Surrogate-model predictions for known or invented materials

crystal; space group; system; functional; remark; result
amorphous Si0.63Al0.25Y0.12Ox; -; -; ML-r2SCAN+rVV10; a learned potential made the glass; formation energy -3.12 eV/atom
V2Pt3; I4/mmm; (001) surface; ML-r²SCAN; -; work function 4.68 eV
MnInF5; C2/c; -; ML-r2SCAN+U; -; hole mass 7.1 m_e
crystalline HfScN2–a-HfO2 interface, with 7 interfacial O atoms per nm²; -; -; ML-r²SCAN; a learned potential made the glass; unrelaxed work of separation 4.55 J/m²
Ge2SeS3(001) slab; Cm; from the bulk band edges; ML-r2SCAN+rVV10; -; ionization energy 6.26 eV
LaAuAl5; P4/mmm; -; ML-r²SCAN; -; predicted band gap 0.00 eV
Al-Si-O-N glass (cation ratio Al:Si = 67:33, N/(N+O) = 0.25); -; -; ML-r²SCAN; a learned potential made the glass; static dielectric constant 8.0
SiTi2N3(001) slab; Immm; -; ML-r²SCAN; -; work function 3.22 eV
SrIn2P2; P6_3/mmc; Al_P; ML-r2SCAN+rVV10 with HSE06 band edges; further charges may be stable; transition level above valence band (0/-1) 0.18 eV
Gd4BSb2Cl3O9; P2_1/c; -; ML-r²SCAN; -; static dielectric constant 15.1
amorphous Ge–Sb–S (11 at.% Ge, 11 at.% Sb and 78 at.% S); -; -; ML-HSE; a learned potential made the glass; predicted gap without tail states 2.62 eV
GaP/MgS0.8125Se0.1875 interface, coherently strained to (001)-oriented GaAs; -; -; ML-HSE06+SOC; this method failed a lab check; electron barrier from the first layer into the second 0.44 eV
monolayer WSi2N4 on Ti3C2Cl2; -; -; ML-r2SCAN+rVV10; -; unrelaxed work of separation 0.30 J/m²
Na3SeF; Pnma; -; ML-r²SCAN; -; mean electron effective mass 0.30 m_e
amorphous silicon scandium lanthanum oxynitride (Si0.6Sc0.32La0.08O1.158N0.428); -; -; an ML model of a learned potential; -; density 3.34 g/cm³
amorphous Si64Na23B13 oxide; -; -; ML-r2SCAN+rVV10; a learned potential made the glass; density 2.25 g/cm³
La3UO6Br3; P6_3/m; -; ML-r²SCAN; -; static dielectric constant 20.1
amorphous Te0.68Ba0.2Nb0.08Y0.04Ox; -; -; ML-r2SCAN+rVV10; a learned potential made the glass; Young's modulus 39.9 GPa
Nb11Tc7O52; P1; -; ML-r²SCAN; -; mean electron effective mass 2.8 m_e
TaNi2 on ZnO(000-1); -; -; ML-r2SCAN with HSE06 band edges; this method failed a lab check; electron barrier 0.22 eV
Fr4Zr4Bi2Pb2W3O24; P21; -; ML-r²SCAN; -; bulk modulus 67 GPa
K4Li4TiSiO8; Cm; -; ML-r²SCAN; -; mean lattice thermal conductivity with one isotope of each element at 300 K by the Boltzmann equation in r2SCAN 1.40 W/(m K)
amorphous Hf0.33Al0.29Zr0.29Nb0.09Ox; -; -; ML-r²SCAN; a learned potential made the glass; static dielectric constant 18.0
trigonal MgO2H2 (0001)/trigonal SiO2 (01-11) heterostructure; -; -; ML-r2SCAN+rVV10 with HSE06 band edges; -; valence offset (film less substrate) 2.36 eV
amorphous Ga46Nb31Mo23 oxide; -; -; ML-r2SCAN+rVV10; a learned potential made the glass; density 4.68 g/cm³
Na2Mn2SbN; P4/nmm; Al_Mn, defect formation energy minimized over growth conditions; ML-r2SCAN with HSE06 band edges; further charges may be stable; formation energy with Fermi level in mid gap 1.20 eV
CaTiS3; Pnma; neutral V_Ca, Ca-rich limit; ML-r²SCAN; -; formation energy 6.12 eV
Zn3CoSe4(100) slab; Pmc2_1; -; ML-r²SCAN; -; surface energy 0.43 J/m2
Au3Al8(150) slab; Cmmm; -; ML-r²SCAN; -; surface energy 1.03 J/m2
BaSr2PbF8; I4/mmm; -; ML-r²SCAN; -; static dielectric constant 11.1
Y15VMo8S32; P1; -; ML-r²SCAN; -; predicted band gap 0.65 eV
In2PtO4(100) slab; P4_2/mbc; -; ML-r²SCAN; -; surface energy 1.05 J/m2